ML-r2SCAN+rVV10 with HSE06 band edges gives AlN(11-20) (P6<sub>3</sub>mc) covered by VTc(100) (Pm-3m) (remark: this method failed a lab check) an electron barrier of 2.65 eV.
ML-r2SCAN+rVV10 with HSE06 band edges gives InI(010) (Cmcm) covered by MoSi<sub>2</sub>(001) (I4/mmm) (remark: this method failed a lab check) an electron barrier of 0.81 eV.